Machine-learning estimates, not calculations

{"formula": "BAs(111)A/Ba₂NF(011̄2) stack", "xc": "ML-predicted r²SCAN+rVV10", "work of separation [J/m²]": 0.53}
{"formula": "orthorhombic perovskite-type SrSnO₃(001)/RuAl(110) interface", "xc": "ML-predicted r²SCAN+rVV10", "remark": "this method failed a lab check: a work of adhesion's change between two substrates", "work of separation [J/m²]": 2.36}
{"formula": "V(110)/Sc₃InN(110) stack", "xc": "ML-predicted r²SCAN+rVV10", "work of separation [J/m²]": 2.36}
{"formula": "HfB₂(101̄1)/CoPt(100) stack", "xc": "ML-predicted r²SCAN+rVV10", "work of separation [J/m²]": 4.21}
{"formula": "CoPt(101)/NbAu₂(112̄0) stack", "xc": "ML-predicted r²SCAN+rVV10", "work of separation [J/m²]": 3.82}
{"formula": "Cmcm NiB(111) on P-6m2 WC(10-10)", "xc": "ML-predicted r²SCAN+rVV10", "work of separation [J/m²]": 3.61}
{"formula": "Pm-3m LaPb3(100) on P-31m PbSb2O6(10-12)", "xc": "ML-predicted r²SCAN+rVV10", "remark": "this method failed a lab check: work of separation", "work of separation [J/m²]": 2.2}
{"formula": "I4/mmm MoSi2(110) on I41/amd YSi2(001)", "xc": "ML-predicted r²SCAN+rVV10", "work of separation [J/m²]": 2.53}
{"formula": "Mo(100)/BaPdS₂(110) stack", "xc": "ML-predicted r²SCAN+rVV10", "remark": "this method failed a lab check: work of separation", "work of separation [J/m²]": 2.63}
{"formula": "TiAl(001)/Ca₄As₂O(001) stack", "xc": "ML-predicted r²SCAN+rVV10", "remark": "this method failed a lab check: work of separation", "work of separation [J/m²]": 1.41}
{"formula": "Ti₃SiC₂(0001)/LaZn(110) stack", "xc": "ML-predicted r²SCAN+rVV10", "work of separation [J/m²]": 3.02}
{"formula": "Ti₂C(100)/NbIr₃(100) stack", "xc": "ML-predicted r²SCAN+rVV10", "work of separation [J/m²]": 4.83}